Machine-learning estimates, not calculations

Task: estimate the ML-estimated r2SCAN+rVV10 result for NiAs-type RhTe(101̄0) on a β-Mn-type Mo₃Al₂C(110) substrate.
Answer: work of separation W_sep 2.52 J/m²

Task: estimate the ML-estimated r2SCAN+rVV10 result for hexagonal MoN(112̄0) on a monoclinic ZrS₃(001) substrate (remark: this method failed a lab check: work of separation).
Answer: work of separation W_sep 1.21 J/m²

Q: What does ML-estimated r2SCAN+rVV10 give for hexagonal Zn(101̄0) on a cubic V₃Ge(100) substrate?
A: The work of separation W_sep is 2.93 J/m².

Task: estimate the ML-estimated r2SCAN+rVV10 result for the TaSi₂(101̄1)/Cd(0001) interface (remark: this method has passed no lab check, and failed one on pairs that react).
Answer: work of separation W_sep 1.58 J/m²

Task: estimate the ML-estimated r2SCAN+rVV10 result for Fd-3m LaRu2(110) on Pnma CoB(210).
Answer: work of separation W_sep 3.91 J/m²

Q: What does ML-estimated r2SCAN+rVV10 give for cubic Cu₃NbS₄(100) on a CsCl-type TlCl(100) substrate?
A: The work of separation W_sep is 0.58 J/m².

Task: estimate the ML-estimated r2SCAN+rVV10 result for P-3m1 MgO2H2(0001) on Pmn21 Cu2ZnSiS4(010).
Answer: work of separation W_sep 0.23 J/m²

Q: What does ML-estimated r2SCAN+rVV10 give for Pm-3m LiTl(110) on Pnnm CaCl2(010) (remark: this method failed a lab check: work of separation)?
A: The work of separation W_sep is 0.4 J/m².

Q: What does ML-estimated r2SCAN+rVV10 give for delafossite CuCrO₂(11̄02) on a tetragonal AgAlS₂(101) substrate?
A: The work of separation W_sep is 1.43 J/m².

Q: What does ML-estimated r2SCAN+rVV10 give for ZrSi2-type HfGe₂(021) on a cubic SrTiO₃(110) substrate (remark: this method failed a lab check: work of separation)?
A: The work of separation W_sep is 1.18 J/m².

Task: estimate the ML-estimated r2SCAN+rVV10 result for fcc Cu(111) on a monoclinic Ti₈Se₃(001) substrate.
Answer: work of separation W_sep 2.79 J/m²

Task: estimate the ML-estimated r2SCAN+rVV10 result for cubic SnF₃(110) on an orthorhombic Sc₂S₃(001) substrate.
Answer: work of separation W_sep 0.7 J/m²

Q: What does ML-estimated r2SCAN+rVV10 give for Fm-3m YP(100) on Cmcm CaAg(010)?
A: The work of separation W_sep is 0.9 J/m².

Task: estimate the ML-estimated r2SCAN+rVV10 result for cubic LaNi₂(100) on a rhombohedral NaHF₂(112̄0) substrate (remark: this method failed a lab check: work of separation).
Answer: work of separation W_sep 0.85 J/m²

Q: What does ML-estimated r2SCAN+rVV10 give for trigonal SrMg₂N₂(101̄1) on a cubic MnS(100) substrate?
A: The work of separation W_sep is 1.07 J/m².

Q: What does ML-estimated r2SCAN+rVV10 give for PbFCl-type NdOCl(001) on a tetragonal Sr₂TiO₄(001) substrate?
A: The work of separation W_sep is 0.51 J/m².

Task: estimate the ML-estimated r2SCAN+rVV10 result for tetragonal Cu₂ZnGeSe₄(001) on a rhombohedral La₄Ti₃O₁₂(101̄4) substrate.
Answer: work of separation W_sep 0.82 J/m²

Q: What does ML-estimated r2SCAN+rVV10 give for rhombohedral LiPb(112̄0) on a hexagonal Pd₂Si(101̄0) substrate?
A: The work of separation W_sep is 1.83 J/m².

Q: What does ML-estimated r2SCAN+rVV10 give for P63/mmc MoTe2(0001) on Fm-3m PbSe(100)?
A: The work of separation W_sep is 0.38 J/m².

Q: What does ML-estimated r2SCAN+rVV10 give for tetragonal Ag₂BaGeS₄(100) on a rhombohedral InSe(0001) substrate?
A: The work of separation W_sep is 0.25 J/m².

Q: What does ML-estimated r2SCAN+rVV10 give for hcp Os(0001) on a trigonal Ge₂As₂Te₅(0001) substrate (remark: this method failed a lab check: work of separation)?
A: The work of separation W_sep is 1.88 J/m².

Q: What does ML-estimated r2SCAN+rVV10 give for orthorhombic Sr₃As₄(010) on a cubic AlP(100) substrate?
A: The work of separation W_sep is 1.18 J/m².

Task: estimate the ML-estimated r2SCAN+rVV10 result for cubic ScS(100) on a tetragonal NdOBr(001) substrate (remark: this method failed a lab check: work of separation).
Answer: work of separation W_sep 0.38 J/m²

Q: What does ML-estimated r2SCAN+rVV10 give for I41/amd ThSiO4(110) on Fm-3m PbSe(100)?
A: The work of separation W_sep is 0.59 J/m².

Q: What does ML-estimated r2SCAN+rVV10 give for orthorhombic Ag₂BaSnSe₄(001) on a ferroelectric orthorhombic ZrO₂(110) substrate?
A: The work of separation W_sep is 0.75 J/m².

Q: What does ML-estimated r2SCAN+rVV10 give for orthorhombic Cu₂SnTe₃(010) on a rhombohedral RbTbSe₂(101̄4) substrate (remark: this method failed a lab check: work of separation)?
A: The work of separation W_sep is 0.41 J/m².

Task: estimate the ML-estimated r2SCAN+rVV10 result for monoclinic TaTe₂(201̄) on a tetragonal Mo₂B(101) substrate.
Answer: work of separation W_sep 1.75 J/m²

Task: estimate the ML-estimated r2SCAN+rVV10 result for trigonal ZrS₂(0001) on a cubic C(100) substrate.
Answer: work of separation W_sep 1.77 J/m²

Q: What does ML-estimated r2SCAN+rVV10 give for chalcopyrite MgGeP₂(001) on a tetragonal BaZrN₂(001) substrate?
A: The work of separation W_sep is 1.55 J/m².

Task: estimate the ML-estimated r2SCAN+rVV10 result for Pm-3m KZnF3(110) on I41/amd CaCrO4(101).
Answer: work of separation W_sep 0.69 J/m²

Task: estimate the ML-estimated r2SCAN+rVV10 result for 1T-PtTe₂(0001) on a rhombohedral BaNiF₆(112̄0) substrate (remark: this method failed a lab check: work of separation).
Answer: work of separation W_sep 0.54 J/m²

Task: estimate the ML-estimated r2SCAN+rVV10 result for the B-ended AlB₂(0001)/Ba(110) interface (remark: this method has passed no lab check, and failed one on pairs that react).
Answer: work of separation W_sep 2.51 J/m²